Predictions of a model fitted to DFT for possibly hypothetical materials (not calculations)

amorphous Si75Fe25 oxynitride with 59% N | ML-r²SCAN (remark: a learned potential made the glass) | static dielectric constant: 9